{"compound": "CaNiO6SrW", "space_group": "Pc, #7", "system": "(0 1 0) face", "method": "ML-r2SCAN+U", "ionization energy [eV]": 6.2}
{"compound": "half-Heusler NiSiTi", "system": "(1 1 0) face", "method": "ML-r²SCAN", "ionization energy [eV]": 4.3}
{"compound": "Li2MgSe2", "space_group": "P3m1, #156", "system": "(01-12) face", "method": "ML-r²SCAN", "ionization energy [eV]": 5.4}
{"compound": "tungsten trioxide", "space_group": "P-3m1, #164", "system": "(10-10) face", "method": "ML-r²SCAN", "ionization energy [eV]": 8.6}
{"compound": "Br2SeZn2", "space_group": "Ibam, #72", "system": "(1 0 0) face", "method": "ML-r2SCAN+rVV10", "ionization energy [eV]": 6.6}
{"compound": "GePbSe2", "space_group": "R3m, #160", "system": "(02-21) face", "method": "ML-r2SCAN+rVV10", "ionization energy [eV]": 4.5}
{"compound": "zinc orthotellurate", "space_group": "C2/c, #15", "system": "(3 1 -3) face", "method": "ML-r²SCAN", "ionization energy [eV]": 6.9}
{"compound": "SrScGe4N7", "space_group": "P63mc", "system": "(11-20) surface", "method": "ML-r²SCAN", "ionization energy [eV]": 5.7}
{"compound": "GdO(OH)", "space_group": "P21/m", "system": "(001) surface", "method": "ML-r²SCAN", "ionization energy [eV]": 4.7}
{"compound": "As2HO7Tl", "space_group": "P21/c, #14", "system": "(1 0 -2) face", "method": "ML-r2SCAN+rVV10", "ionization energy [eV]": 8.1}
{"compound": "BaCuLaS3", "space_group": "Pnma, #62", "system": "(1 0 1) face", "method": "ML-r2SCAN+rVV10", "ionization energy [eV]": 4.6}
{"compound": "calcium erbium sulfide", "space_group": "Pnma, #62", "system": "(1 0 1) face", "method": "ML-r²SCAN", "remark": "4f levels left out", "ionization energy [eV]": 5.9}
{"compound": "lithium cadmium borate", "space_group": "P-1, #2", "system": "(1 0 0) face", "method": "ML-r²SCAN", "ionization energy [eV]": 6.2}
{"compound": "Ge12O36PdSn5", "space_group": "C2, #5", "system": "(1 1 -1) face", "method": "ML-r²SCAN", "ionization energy [eV]": 7.6}
{"compound": "sodium tetrafluorobromate", "space_group": "I4/mcm, #140", "system": "(1 0 0) face", "method": "ML-r2SCAN+rVV10", "ionization energy [eV]": 8.0}
{"compound": "Ge6LaSc3Te12", "space_group": "P-1, #2", "system": "(1 0 -1) face", "method": "ML-r²SCAN", "ionization energy [eV]": 4.9}
{"compound": "AlC2CsO6", "space_group": "C2/c, #15", "system": "(1 0 -1) face", "method": "ML-r²SCAN", "ionization energy [eV]": 6.4}
{"compound": "Ra2SrTi2O7", "space_group": "Fmm2", "system": "(010) surface", "method": "ML-r²SCAN", "ionization energy [eV]": 3.1}
{"compound": "KMg2Te4Y", "space_group": "P-3m1, #164", "system": "(01-12) face", "method": "ML-r2SCAN+rVV10", "ionization energy [eV]": 5.0}
{"compound": "Be4BAsS4", "space_group": "Pmn21", "system": "(010) surface", "method": "ML-r²SCAN", "ionization energy [eV]": 5.6}
{"compound": "Nb4Zn4Sn2TeSe11", "space_group": "P-1", "system": "(001) surface", "method": "ML-r2SCAN+rVV10", "ionization energy [eV]": 4.5}
{"compound": "BiCr7O24Y8", "space_group": "I41/acd, #142", "system": "(1 0 1) face", "method": "ML-r2SCAN+U", "ionization energy [eV]": 4.7}
{"compound": "NbSe2I2", "space_group": "C2/m", "system": "(001) surface", "method": "ML-r2SCAN+rVV10", "ionization energy [eV]": 5.4}
{"compound": "La2MgO6Si", "space_group": "R-3, #148", "system": "(01-12) face", "method": "ML-GGA-PBEsol", "ionization energy [eV]": 4.8}